Surrogate-model predictions

{"formula": "Fm-3m Fe3Si(100) on Pm-3m PbTiO3(100)", "xc": "ML-estimated r2SCAN+rVV10", "remark": "this method failed a lab check: work of separation", "work of separation [J/m²]": 3.13}
{"formula": "hcp Os (10-11)/cubic Ge (100) interface", "xc": "ML-estimated r2SCAN+rVV10", "remark": "this method failed a lab check: work of separation", "work of separation [J/m²]": 3.62}
{"formula": "orthorhombic KAuO2 (001)/cubic SrF2 (111) interface", "xc": "ML-estimated r2SCAN+rVV10", "work of separation [J/m²]": 0.18}
{"formula": "orthorhombic Y3Ge4 (001)/orthorhombic SrSn (001) interface", "xc": "ML-estimated r2SCAN+rVV10", "work of separation [J/m²]": 0.98}
{"formula": "P-6m2 TaN(10-11) on Fm-3m Pt(100)", "xc": "ML-estimated r2SCAN+rVV10", "work of separation [J/m²]": 5.66}
{"formula": "orthorhombic Fe3C (010)/cubic Laves phase YNi2 (110) interface", "xc": "ML-estimated r2SCAN+rVV10", "work of separation [J/m²]": 3.97}
{"formula": "I4/mmm TaNi2(112) on R-3m Ca2AsI(10-14)", "xc": "ML-estimated r2SCAN+rVV10", "remark": "this method failed a lab check: work of separation", "work of separation [J/m²]": 1.95}
{"formula": "Fe (110)/Ta-terminated CuAl2-structured Ta2B (001) interface", "xc": "ML-estimated r2SCAN+rVV10", "remark": "this method has passed no lab check, and failed one on pairs that react", "work of separation [J/m²]": 5.15}
{"formula": "Fdd2 Sr3As4(110) on C2/m Ga2O3(100)", "xc": "ML-estimated r2SCAN+rVV10", "work of separation [J/m²]": 0.74}
{"formula": "B2 HoRh (100)/CaCu5-type YCo5 (0001) interface", "xc": "ML-estimated r2SCAN+rVV10", "work of separation [J/m²]": 4.26}
{"formula": "V (110)/C-terminated antiperovskite-structured Ti3AlC (001) interface", "xc": "ML-estimated r2SCAN+rVV10", "remark": "this method has passed no lab check, and failed one on pairs that react", "work of separation [J/m²]": 4.32}
{"formula": "Pm-3m TaIr3(100) on Im-3m Ir3Ge7(100)", "xc": "ML-estimated r2SCAN+rVV10", "work of separation [J/m²]": 4.28}
{"formula": "hexagonal Ru (0001)/orthorhombic AlO2H (100) interface", "xc": "ML-estimated r2SCAN+rVV10", "remark": "this method failed a lab check: work of separation", "work of separation [J/m²]": 0.54}
{"formula": "hexagonal La (0001)/rhombohedral RbHoSe2 (0001) interface", "xc": "ML-estimated r2SCAN+rVV10", "remark": "this method failed a lab check: work of separation", "work of separation [J/m²]": 0.66}
{"formula": "tetragonal WSi2 (110)/orthorhombic Ti3B4 (001) interface", "xc": "ML-estimated r2SCAN+rVV10", "work of separation [J/m²]": 3.78}
{"formula": "tetragonal TiAl3 (001)/rock-salt ThP (100) interface", "xc": "ML-estimated r2SCAN+rVV10", "work of separation [J/m²]": 2.03}
{"formula": "Im-3m Nb(110) on Pm-3m Na3OCl(100)", "xc": "ML-estimated r2SCAN+rVV10", "remark": "this method failed a lab check: work of separation", "work of separation [J/m²]": 1.57}
{"formula": "cubic ZrRh3 (110)/oP10-CrB4 (100) interface", "xc": "ML-estimated r2SCAN+rVV10", "work of separation [J/m²]": 5.3}
{"formula": "orthorhombic HfSi (210)/tetragonal Ta2Se (001) interface", "xc": "ML-estimated r2SCAN+rVV10", "work of separation [J/m²]": 0.64}
{"formula": "fcc Pt (110)/cubic V3Si (110) interface", "xc": "ML-estimated r2SCAN+rVV10", "work of separation [J/m²]": 7.03}
{"formula": "P63/mmc Li3P(0001) on P-3m1 SrZn2P2(0001)", "xc": "ML-estimated r2SCAN+rVV10", "work of separation [J/m²]": 1.52}
{"formula": "bcc Na (110)/rhombohedral KPrS2 (10-14) interface", "xc": "ML-estimated r2SCAN+rVV10", "remark": "this method failed a lab check: work of separation", "work of separation [J/m²]": 0.35}
{"formula": "cubic GeTe (100)/zinc-blende ZnTe (110) interface", "xc": "ML-estimated r2SCAN+rVV10", "work of separation [J/m²]": 0.39}
{"formula": "cubic LaPd3 (100)/cubic ScAl3 (110) interface", "xc": "ML-estimated r2SCAN+rVV10", "work of separation [J/m²]": 4.08}
{"formula": "R-3m RbErO2(0001) on Fm-3m RbBr(100)", "xc": "ML-estimated r2SCAN+rVV10", "work of separation [J/m²]": 0.16}
{"formula": "orthorhombic Hf3AlN (021)/hexagonal Tc (10-11) interface", "xc": "ML-estimated r2SCAN+rVV10", "work of separation [J/m²]": 5.21}
{"formula": "AlB2-type YbSi2 (10-11)/cubic Si (110) interface", "xc": "ML-estimated r2SCAN+rVV10", "remark": "this method failed a lab check: work of separation", "work of separation [J/m²]": 2.08}
{"formula": "Pnma ZrGe(001) on Fm-3m CoSi2(110)", "xc": "ML-estimated r2SCAN+rVV10", "work of separation [J/m²]": 2.47}
{"formula": "Mg (0001)/delafossite-structured PdCoO2 (01−12) interface", "xc": "ML-estimated r2SCAN+rVV10", "remark": "this method has passed no lab check, and failed one on pairs that react", "work of separation [J/m²]": 2.42}
{"formula": "CsCl-type LiTl (110)/orthorhombic Mg2SiO4 (100) interface", "xc": "ML-estimated r2SCAN+rVV10", "remark": "this method failed a lab check: work of separation", "work of separation [J/m²]": 1.23}
{"formula": "cubic TbHg (111)/cubic CoSi (111) interface", "xc": "ML-estimated r2SCAN+rVV10", "work of separation [J/m²]": 3.17}
{"formula": "pyrochlore Bi2Ru2O7 (110)/monoclinic Hf2Te (100) interface", "xc": "ML-estimated r2SCAN+rVV10", "work of separation [J/m²]": 3.51}